ML estimates for materials that may not exist (not calculations):

formula; theory; shortest interatomic distance across the interface [Å]
Ni3GaN3(0001) (P63/m) covered by PtCoO2(0001); ML-r2SCAN+rVV10; 2.14
SrF2(111) covered by Sr2Ru3O10(100); ML-r2SCAN+rVV10; 2.41
Cu2CdSnTe4(001) covered by Co2FeAl(111); ML-r2SCAN+rVV10; 2.44
LaB6(111) covered by V2GaC(0001); ML-r2SCAN+rVV10; 2.19
La2O2Te(101) covered by Mo2C(101); ML-r2SCAN+rVV10; 2.09
orthorhombic BiVO4(010) covered by LiF(100); ML-r2SCAN+rVV10; 2.08
Fm-3m Ir(111) on Pnnm FeP2(010), fit 2; ML-r2SCAN+rVV10; 2.27
P-3m1 Ba3MgNb2O9(01-11) on I-43d Bi4Ge3O12(110); ML-r2SCAN+rVV10; 1.92
HfGeTe4(010) covered by ScAl3(110); ML-r2SCAN+rVV10; 2.68
AgAlO2(11-20) covered by KN3(112); ML-r2SCAN+rVV10; 2.06
Fm-3m KCl(110) on R-3m UO2F2(0001); ML-r2SCAN+rVV10; 2.84
trigonal SiO2(10-10) covered by Ba3SnO(110); ML-r2SCAN+rVV10; 2.44
LaMg(110) covered by ZrN(100), lattice match 3; ML-r2SCAN+rVV10; 2.32
Fm-3m MgS(100) on Fm-3m CoSi2(110), fit 3; ML-r2SCAN+rVV10; 2.39
Al(111) covered by NaInS2(10-11); ML-r2SCAN+rVV10; 2.34
SmSI(0001) covered by Ag(111); ML-r2SCAN+rVV10; 3.09
BaBiO3(20-1) covered by WS2(0001); ML-r2SCAN+rVV10; 3.03
P63/mmc Tc(0001) on P-3m1 MgI2(0001); ML-r2SCAN+rVV10; 2.92
Ba2ZnBi2(010) covered by CuAl(001); ML-r2SCAN+rVV10; 2.71
P63/mmc YCuO2(11-22) on P63/mmc Ti2InN(10-10); ML-r2SCAN+rVV10; 1.93
Fm-3m Pd(100) on F-43m GaAs(110); ML-r2SCAN+rVV10; 2.36
Nb2O5(111) covered by MnAs(10-10); ML-r2SCAN+rVV10; 1.91
AlSb(110) covered by RuO2(110); ML-r2SCAN+rVV10; 1.74
Ga2AsP(100) [zincblende (110)] covered by NbSi2(10-10); ML-r2SCAN+rVV10; 2.36